1. Nb(110) on top of LiAlO2(100) (γ-LiAlO2 structure): ML-r²SCAN+rVV10 with HSE06 band edges electron barrier 1.92 eV
2. Ru(0001) on Ga2O3(0001) (corundum structure): ML-r²SCAN+rVV10 with HSE06 band edges electron barrier 1.79 eV
3. Nb(110) on top of BaO-terminated BaSnO3(001) (cubic perovskite structure): ML-r²SCAN+rVV10 with HSE06 band edges electron barrier -0.73 eV
4. Mo(110) on top of YAlO3(010) (orthorhombic perovskite structure): ML-r²SCAN+rVV10 with HSE06 band edges electron barrier 3.52 eV
5. Os(0001) on top of ZnO(11−20) (wurtzite structure): ML-r²SCAN+rVV10 with HSE06 band edges electron barrier 0.21 eV
6. Fe(110) on InTaO4(010) (wolframite structure): ML-r²SCAN+rVV10 with HSE06 band edges electron barrier 1.44 eV
7. Bi(0001) on top of NaCl(001) (rock salt structure): ML-r²SCAN+rVV10 with HSE06 band edges electron barrier 3.16 eV
8. Ir(001) on top of SnO2-terminated BaSnO3(001) (cubic perovskite structure): ML-r²SCAN+rVV10 with HSE06 band edges electron barrier 0.39 eV
9. Zr(0001) on top of Ga2O3(01−12) (corundum structure): ML-r²SCAN+rVV10 with HSE06 band edges electron barrier 0.43 eV
10. Os(0001) on top of MgO(001) (rock salt structure): ML-r²SCAN+rVV10 with HSE06 band edges electron barrier 4.27 eV
11. Cu(111) on top of CdF2(111) (fluorite structure): ML-r²SCAN+rVV10 with HSE06 band edges electron barrier 0.60 eV
12. Zn(0001) on top of BiOCl(001) (matlockite structure): ML-r²SCAN+rVV10 with HSE06 band edges electron barrier -0.02 eV
13. Ga(010) on top of BN(110) (zinc blende structure): ML-r²SCAN+rVV10 with HSE06 band edges electron barrier 2.70 eV
14. CuPd(110) on top of YTaO4(−111) (M′-fergusonite structure): ML-r²SCAN+rVV10 with HSE06 band edges electron barrier 2.15 eV
15. Rh(001) on top of SrF2(111) (fluorite structure): ML-r²SCAN+rVV10 with HSE06 band edges electron barrier 3.85 eV
16. In(101) on Al-ended LiAlO2(101) (γ-LiAlO2 structure): ML-r²SCAN+rVV10 with HSE06 band edges electron barrier 2.76 eV
17. Tl(0001) on top of La2SiO5(−101) (X1 oxyorthosilicate structure): ML-r²SCAN+rVV10 with HSE06 band edges electron barrier 2.53 eV
18. Zr(0001) on top of MgAl2O4(001) (spinel structure): ML-r²SCAN+rVV10 with HSE06 band edges electron barrier 2.27 eV
19. Ir(001) on top of Nb2O5(111) (B-type pentoxide structure): ML-r²SCAN+rVV10 with HSE06 band edges electron barrier 0.90 eV
20. Pt3Sn(111) on YTaO4(010) (M′-fergusonite structure): ML-r²SCAN+rVV10 with HSE06 band edges electron barrier 1.62 eV
21. Ta(110) on MgTiO3(0001) (ilmenite structure): ML-r²SCAN+rVV10 with HSE06 band edges electron barrier 0.44 eV
22. Al(001) on top of Ta3N5(011) (pseudobrookite structure): ML-r²SCAN+rVV10 with HSE06 band edges electron barrier 0.06 eV
23. Cd(0001) on top of NaF(001) (rock salt structure): ML-r²SCAN+rVV10 with HSE06 band edges electron barrier 3.68 eV
24. Pd(111) on top of SiC(110) (zinc blende structure): ML-r²SCAN+rVV10 with HSE06 band edges electron barrier 0.89 eV
25. Cu(111) on top of CaZrO3(001) (orthorhombic perovskite structure): ML-r²SCAN+rVV10 with HSE06 band edges electron barrier 1.91 eV
26. Cu3Au(111) on top of Al-terminated LiAlO2(101) (γ-LiAlO2 structure): ML-r²SCAN+rVV10 with HSE06 band edges electron barrier 3.36 eV
27. Pt3Sn(111) on top of LaInO3(100) (orthorhombic perovskite structure): ML-r²SCAN+rVV10 with HSE06 band edges electron barrier 2.03 eV
28. Mo(110) on top of ZrO2(110) (polar orthorhombic hafnia structure): ML-r²SCAN+rVV10 with HSE06 band edges electron barrier 1.60 eV
29. Cu(001) on Li2O(110) (antifluorite structure): ML-r²SCAN+rVV10 with HSE06 band edges electron barrier 3.50 eV
30. Ni(001) on top of CdF2(110) (fluorite structure): ML-r²SCAN+rVV10 with HSE06 band edges electron barrier 0.55 eV
31. Ta(110) on Na2O(110) (antifluorite structure): ML-r²SCAN+rVV10 with HSE06 band edges electron barrier -0.07 eV
32. Pd(111) on top of GeO2(0001) (quartz structure): ML-r²SCAN+rVV10 with HSE06 band edges electron barrier 0.70 eV